These calculated values have been blurred a little, so none is exact

Crystal	System	Functional	Remark	+1/0 thermodynamic level (from VBM) [eV]
monoclinic HfO2	nearest-neighbour pair of Sr on the Hf sublattice and Sr at a site normally held by Hf	approximate HSE06	the host may rearrange around Sr_Hf–Sr_Hf(+1); a lower state of Sr_Hf–Sr_Hf(+1) may be missing; the host may rearrange around Sr_Hf–Sr_Hf(0)	0.53